Neural-network predictions for materials that may not exist (not first-principles results):

Sb2SiS6 [C2]
functional: ML-r2SCAN
net spin moment: 0.000 μB per atom

Y$_4$O$_4$(O$_2$)$_3$ [#12]
functional: ML-r2SCAN+rVV10
net spin moment: 0.000 μB per atom

Zn$_4$O$_2$NF [#150]
functional: ML-r2SCAN
net spin moment: 0.000 μB per atom

CaOSe [#14]
functional: ML-r2SCAN
net spin moment: 0.000 μB per atom

Zr36W5SbO72 [P-1]
functional: ML-r2SCAN
net spin moment: 0.002 μB per atom

Lu3ZrTi2Co12B12 [I-42m]
functional: ML-optB88-vdW
net spin moment: 0.001 μB per atom

natrochalcite-type RbCu$_2$H$_3$S$_2$O$_{10}$
functional: ML-r2SCAN
net spin moment: 0.001 μB per atom

Ba4STi3 [P2/c]
functional: ML-PBEsol
net spin moment: 0.001 μB per atom